formula  symmetry  functional  atomisation energy per atom [eV atom⁻¹]
SiNb2Cl6  Cm  ML-r²SCAN+rVV10  4.34
FeSrCsO3  P3  ML-DFT (r2SCAN)  4.72
Ga3LaO6  Cmc2_1  ML-r²SCAN+rVV10  5.59
CoVB2  Pnma  ML-DFT (r2SCAN)  5.96
Sn2Mn3Li3  Cmmm  ML-DFT (r2SCAN)  2.80
RhPt3Zn2  Pmc21  ML-DFT (r2SCAN)  4.61
Al4Ca  R-3m  ML-DFT (r2SCAN)  3.49
Ga21Al3YbCa7Sr8  P-3  ML-DFT (r2SCAN)  3.08